ML estimates

With ML-DFT (r2SCAN), we obtain for NbNi3 on Ge(110) an interfacial energy σ of 0.7 J m-2. With ML-r2SCAN on a learned potential's paths, we obtain for W vacancy migration in Mo₅W₆Zr (Immm) (path: the easiest) a migration barrier of 2.4 eV. Calculations on FrCl₄F (C2/m) with ML-r2SCAN+rVV10 yield a hole mass of 3.2 m_0. Calculations on O on Te's site in MoTe2 (P63/mmc) (in the growth that favours it most) with ML-r2SCAN+rVV10 with HSE06 band edges (remark: further charges may be stable) yield a formation energy with the Fermi level at midgap of 1.0 eV. Calculations on a Sb vacancy in Ba₄Sb₂TeO₁₂ (R3m) (optimal growth conditions for forming the defect) with ML-r2SCAN with HSE06 band edges (remark: further charges may be stable) yield a formation energy with the Fermi level at midgap of 4.9 eV. With ML-DFT (r2SCAN), we obtain for the interface between Pd₂Si and GaAs (100) an interfacial energy σ of 1.1 J m-2. With ML-r2SCAN with HSE06 band edges, we obtain for an O vacancy in TaInO₄ (C2/c) (remark: further charges may be stable) an ε(+/0) − Ev of 3.4 eV. Calculations on Ir₂Pt(115) (Fmmm) with ML-DFT (r2SCAN) yield a workfunction of 5.6 eV. Calculations on SrBaCs₂As₂ (P4/nmm) with ML-r2SCAN+rVV10 yield a formation enthalpy of -1.0 eV per atom. With ML-DFT (r2SCAN), we obtain for TaMo2Te5Br (Pmmn) a shear modulus of 20 GPa. With ML-r2SCAN+rVV10 with HSE06 band edges, we obtain for SnSe₂ monolayer on a Rh (111) electrode (remark: this method failed a lab check) a Schottky barrier to the conduction band of 0.1 eV. Calculations on amorphous 32.5Ta₂O₅-53GeO₂-14.6HfO₂ (mol%) with ML-r2SCAN with HSE06's shift (remark: a learned potential made the glass; this method failed a lab check) yield an estimated Tauc-plot optical bandgap of 5.0 eV. With ML-r2SCAN+rVV10, we obtain for Sn₂Ga₃InO₈ (Cm) a hole mass of 2.0 m_0. With ML-r2SCAN+rVV10, we obtain for Heusler Co₂FeSi (111)/tetragonal Ba₂PbO₄ (110), coincidence cell 2 (remark: this method failed a lab check) a work of separation per unit area of 2.7 J m-2. Calculations on Pt₃Sm₃Mg₂(0001) (P6₃/mcm) with ML-DFT (r2SCAN) yield a surface energy σ of 1.0 J m-2. Calculations on Rb₆ICl₅ (C2/m) with ML-r2SCAN+rVV10 yield a bulk modulus of 16 GPa. With ML-DFT (r2SCAN), we obtain for amorphous Zn32Zr30In25Ga13 oxide (remark: a learned potential made the glass) a dielectric constant κ (static) of 17. With ML-DFT (r2SCAN), we obtain for DyNiP (P63/mmc) an intrinsic resistivity at 300 K of 31 micro-ohm cm. Calculations on the interface between Ir₂Si and diamond (110) with ML-DFT (r2SCAN) yield an interfacial energy σ of 3.9 J m-2. Calculations on Y₄La₆Sr₂Se₁₃ (Cmmm) with ML-DFT (PBEsol) yield a formation enthalpy of -2.0 eV per atom. With ML-r2SCAN+rVV10, we obtain for Cd2MnHfS4 (Pm) a formation enthalpy of -1.1 eV per atom. Calculations on Pt (111) on orthorhombic perovskite-structured NaTaO₃ (120) with ML-r2SCAN+rVV10 with HSE06 band edges yield a Schottky barrier to the conduction band of 1.1 eV. Calculations on Li vacancy migration in Li₂CuBr₄O₁₂ (P2₁/c) (ion charge: 1, path: the easiest) with ML-r2SCAN on a learned potential's paths yield a migration barrier of 0.7 eV. With ML-r2SCAN+rVV10, we obtain for amorphous Sb36Ge7Te57 (remark: a learned potential made the glass) a gravimetric density of 5.8 g cm⁻³. With ML-DFT (r2SCAN), we obtain for SnAgH₃ (Pmmn) a conduction-band effective mass of 0.3 m_0. With ML-r2SCAN+rVV10 with HSE06 band edges, we obtain for tetragonal TaP (103) on top of rhombohedral YOF (0001) (remark: this method failed a lab check) a Schottky barrier to the conduction band of 3.1 eV. Calculations on cubic ZnSe (110) with an antiperovskite Sr₃BiN (110) overlayer with ML-r2SCAN+rVV10 with HSE06 band edges yield a barrier height for holes going from Sr₃BiN to ZnSe of 2.5 eV. With ML-DFT (r2SCAN), we obtain for Sr2Pt4CuAs3 (P-4m2) an intraband plasma frequency of 4.1 eV. Calculations on a-Zr₀.₈₅La₀.₁₅O₁.₀₀₃N₀.₆₁₅ with ML-r2SCAN with HSE06's shift (remark: a learned potential made the glass; this method failed a lab check) yield an estimated Tauc-plot optical bandgap of 3.2 eV. Calculations on AlP/Hg0.1875Zn0.8125S0.5Se0.5 on GaAs(001) with ML-HSE06 + spin-orbit coupling (remark: this method failed a lab check) yield a barrier height for electrons going from AlP to Hg₀.₁₈₇₅Zn₀.₈₁₂₅S₀.₅Se₀.₅ of -0.1 eV. Calculations on a-Sb₄₅Te₃₄S₂₁ with ML-hybrid DFT (HSE06) (remark: a learned potential made the glass) yield an estimated energy gap excluding band tails of 1.4 eV. With ML-DFT (r2SCAN), we obtain for the (001) surface of HoCrPd (Pnma) a workfunction of 3.4 eV.